| Formula | Theory | Remark | W_sep [J/m^2] |
|---|---|---|---|
| P63/mmc Ho(10-11) on I-42m Zr3GeO8(001) | ML-r2SCAN+rVV10 | this method failed a lab check | 3.65 |